Machine-learning estimates, not calculations

Within ML-estimated HSE06, substitutional iron on the indium site next to substitutional manganese on the indium site (FeIn–MnIn) in c-In$_{2}$O$_{3}$ (remark: shallow levels aren't counted) is found to have a (0/+) charge transition level above the VBM of 1.58 eV.

Within estimated HSE06, substitutional phosphorus on the oxygen site next to substitutional strontium on the hafnium site (PO–SrHf) in HfO$_{2}$ in Pca2$_{1}$ (remark: shallow levels aren't counted) is found to have a (3-/-) charge transition level above the VBM of 3.21 eV.

Within ML-estimated HSE06, substitutional gallium on the nitrogen site next to the cobalt interstitial (Ga$_{\mathrm{N}}$–Co$_{\mathrm{i}}$) in AlN is found to have a binding energy of the complex for (Ga$_{\mathrm{N}}$–Co$_{\mathrm{i}}$)$^{2-}$ from Ga$_{\mathrm{N}}^{2-}$ + Co$_{\mathrm{i}}^{0}$ (isolated defects minus complex) of 1.13 eV.

Substitutional copper on the gallium site next to the nickel interstitial (Cu$_{\mathrm{Ga}}$–Ni$_{\mathrm{i}}$) in GaN was studied in ML-predicted HSE06 (remark: shallow levels aren't counted), where its (2-/-) charge transition level below the CBM equals 0.15 eV.

Within estimated HSE06, Ge on Si's site next to In on Si's site in 3C-SiC in F-43m is found to have a binding energy of the complex for (Ge$_{\mathrm{Si}}$–In$_{\mathrm{Si}}$)$^{0}$ from Ge$_{\mathrm{Si}}^{0}$ + In$_{\mathrm{Si}}^{0}$ (isolated defects minus complex) of -0.09 eV.

Within ML-predicted HSE06, substitutional tantalum on the zinc site next to the vanadium interstitial in ZnO is found to have a binding energy of the complex for (Ta$_{\mathrm{Zn}}$–vanadium$_{\mathrm{i}}$)$^{5+}$ from Ta$_{\mathrm{Zn}}^{3+}$ + vanadium$_{\mathrm{i}}^{2+}$ (isolated defects minus complex) of -2.1 eV.

Sr on Zr's site next to Ta on Zr's site in monoclinic ZrO2 in P21/c was studied in ML-predicted HSE06 (remark: shallow levels aren't counted), where its (+/2+) charge transition level above the VBM equals 0.43 eV.

Within surrogate HSE06, substitutional lutetium on the zirconium site next to a vacant hafnium site (LuZr–VHf) in ordered Hf$_{0.5}$Zr$_{0.5}$O$_{2}$ in Pc (long-range-ordered alloy) (remark: shallow levels aren't counted) is found to have a (0/+) charge transition level below the CBM of 4.85 eV.

Within ML-predicted HSE06, the chromium interstitial next to the hydrogen interstitial (Cr$_{\mathrm{i}}$–H$_{\mathrm{i}}$) in Si (remark: shallow levels aren't counted) is found to have a (0/+) charge transition level above the VBM of 0.24 eV.

Silver on a lattice site next to boron on a lattice site (AgC–BC) in diamond (C) was studied in estimated HSE06, where its binding energy of the complex for (Ag$_{\mathrm{C}}$–B$_{\mathrm{C}}$)$^{-}$ from Ag$_{\mathrm{C}}^{0}$ + B$_{\mathrm{C}}^{-}$ (isolated defects minus complex) equals 1.1 eV.

Within ML-HSE06, substitutional tantalum on the gallium site next to the nickel interstitial (Ta$_{\mathrm{Ga}}$–Ni$_{\mathrm{i}}$) in monoclinic Ga$_{2}$O$_{3}$ is found to have a binding energy of the complex for (Ta$_{\mathrm{Ga}}$–Ni$_{\mathrm{i}}$)$^{0}$ from Ta$_{\mathrm{Ga}}^{0}$ + Ni$_{\mathrm{i}}^{0}$ (isolated defects minus complex) of 0.34 eV.

An oxygen antisite on the aluminum site next to substitutional antimony on the aluminum site (OAl–SbAl) in corundum (Al$_{2}$O$_{3}$) was studied in ML-predicted HSE06 (remark: shallow levels aren't counted), where its (5-/4-) charge transition level above the VBM equals 7.57 eV.

Iron hopping between interstitial positions in rutile GeO$_{2}$ (q = +2) was studied in ML-estimated r2SCAN, where its migration barrier equals 1.07 eV.

Within ML-predicted HSE06, La on Hf's site next to a vacancy of Hf in HfSiO4 in I41/amd is found to have a binding energy of the complex for (La$_{\mathrm{Hf}}$–Va$_{\mathrm{Hf}}$)$^{-}$ from La$_{\mathrm{Hf}}^{-}$ + Va$_{\mathrm{Hf}}^{0}$ (isolated defects minus complex) of 0.55 eV.

Within ML-HSE06, interstitial Cu next to interstitial Mn in CaF2 in Fm-3m is found to have a binding energy of the complex for (Cu$_{\mathrm{i}}$–Mn$_{\mathrm{i}}$)$^{2+}$ from Cu$_{\mathrm{i}}^{+}$ + Mn$_{\mathrm{i}}^{+}$ (isolated defects minus complex) of 0.08 eV.

Substitutional scandium on the gallium site next to substitutional selenium on the arsenic site (ScGa–SeAs) in GaAs was studied in ML-HSE06, where its binding energy of the complex for (Sc$_{\mathrm{Ga}}$–Se$_{\mathrm{As}}$)$^{+}$ from Sc$_{\mathrm{Ga}}^{0}$ + Se$_{\mathrm{As}}^{+}$ (isolated defects minus complex) equals 0.18 eV.

Nitrogen on a lattice site next to the fluorine interstitial (N$_{\mathrm{Ge}}$–F$_{\mathrm{i}}$) in Ge was studied in ML-HSE06, where its binding energy of the complex for (N$_{\mathrm{Ge}}$–F$_{\mathrm{i}}$)$^{0}$ from N$_{\mathrm{Ge}}^{+}$ + F$_{\mathrm{i}}^{-}$ (isolated defects minus complex) equals 1.13 eV.